# Neural-network predictions for real and hypothetical materials

Compound  Space group  System  Functional  Remark  Result
silicon lanthanum aluminum oxynitride glass (Si₀.₇₈La₀.₁₃Al₀.₀₉O₁.₆₄₆N₀.₁₆₃)  -  -  an ML model of a learned potential  -  ρ_mass 2.92 g/cc
Y2MgZrAs2  P-62m  -  ML-r2SCAN  without LO-TO splitting  maximum zone-center phonon frequency (no LO-TO splitting) 283 cm^-1
Al2SnO5  C2221  -  ML-HSE06  without LO-TO splitting  maximum zone-center phonon frequency (no LO-TO splitting) 858 cm^-1
AlScOx glass (Al:Sc = 80:20)  -  -  ML-r2SCAN with HSE06's shift  a learned potential made the glass; this method failed a lab check  estimated Tauc-plot optical bandgap 5.94 eV
Sn₄As₃ on indium phosphide (001)  -  -  ML-r2SCAN  -  interfacial energy γ 0.50 J m⁻²
YHf2ZrN5  Cmcm  -  ML-r2SCAN  -  estimated band-gap energy 0.38 eV
Ca₂SnO₄ (calcium orthostannate)  #55  point defect Snᵢ  ML-HSE06  further charges may be stable  charge-state transition level (+/0) referenced to the VBM 3.54 eV
amorphous Sb59Mg41 oxide  -  -  ML-r2SCAN  a learned potential made the glass  estimated band gap including tail states 2.78 eV
Fm3̄m niobium nitride (100) contact on Pm3̄m Ca₃SnO(110)  -  -  ML-r2SCAN+rVV10 with HSE06 band edges  this method failed a lab check  Schottky barrier to the conduction band 0.71 eV
TiPdGe on α-Ga₂O₃(0001)  -  -  ML-r2SCAN  -  interfacial energy γ -1.75 J m⁻²
BiPO₄ (bismuth phosphate)  #63  -  ML-r2SCAN  -  conduction-band effective mass 0.76 m_e
TiS (titanium monosulfide)  #62  (100) facet  ML-RPBE  -  RPBE adsorption energy of H -0.71 eV